Formula, Space group, Case, Theory, Remark, Result
KPtBiS₄, "P4₂/mnm, #136", (001) facet, ML-r²SCAN+rVV10, -, ionization energy 3.65 eV
CaMn2Sb2, P-3m1, "neutral Mn vacancy, Mn-rich", ML-r2SCAN, -, ΔE_f 1.03 eV
La₆SnSb₅, "C2/m, #12", -, ML-PBEsol + spin-orbit coupling, -, ρ(300 K) 53 uOhm cm
Mg2IrH5, P4/nmm, (100) surface, ML-r2SCAN, -, surface energy γ 0.61 J/m^2
amorphous Ta₂Zr₂O₉ deposited on GaN, -, -, ML-r²SCAN with hybrid band edges, a learned potential made the glass; this method failed a lab check, ΔE_c (Ta₂Zr₂O₉ relative to GaN) 1.32 eV
Sr₂MgBiSb, "Cmc2₁, #36", carbon-on-bismuth substitution (C_Bi), ML-r²SCAN+rVV10 with HSE06 band edges, further charges may be stable, E(-/0) - E_VBM 0.41 eV
amorphous Sb83Mg17 oxynitride with 17% N, -, -, ML-r2SCAN, a learned potential made the glass, predicted energy gap including band tails 2.22 eV
CaCo₂(PO₄)₂, "I4₁cd, #110", "neutral oxygen vacancy (V_O), O-rich", ML-r²SCAN+U, -, ΔE_f 4.72 eV
La₄CoSn, "C2/m, #12", (001) facet, ML-r²SCAN+rVV10, -, electron work function 2.88 eV
BaBeGeO4, P21/c, "Pm on Ba's site, in the growth that favours it most", ML-r²SCAN with HSE06 band edges, further charges may be stable, formation energy with the Fermi level at midgap 0.16 eV
cubic YN(100)/hexagonal MoTe₂(0001) interface, -, -, ML-r²SCAN+rVV10 with HSE06 band edges, -, ΔE_v (YN relative to MoTe₂) 0.61 eV
ScHf₃C₄, "R3̄m, #166", -, "ML-r²SCAN, quasi-harmonic to first order", -, average linear CTE at 300 K (r2SCAN) 5.9 ×10⁻⁶ K⁻¹